Estimated by a model fitted to DFT

{"formula": "o-HfO2", "sg": "Pca21", "case": "pair made of an interstitial Ni atom and an interstitial F atom (Ni_i–F_i)", "xc": "ML-estimated DFT-HSE06", "pair binding energy for F_i^{-1} + Ni_i^{0} ⇌ (F_i–Ni_i)^{-1} (positive if bound) [eV]": 0.41}